Output of a DFT surrogate for real and hypothetical materials (not simulated directly).

We ran ML-r2SCAN with HSE06 band edges on Se on F's site in YF3 (P63/m) (in the growth that favours it most) (remark: further charges may be stable) and found that its E_form at the VBM (q = -1) is 8.18 eV. We ran ML-DD-r2SCANH with spin-orbit coupling on ZnGaRhO4 (Imma, No. 74) and found that its Eg^dir − Eg (DD-r2SCANH) is 0.009 eV.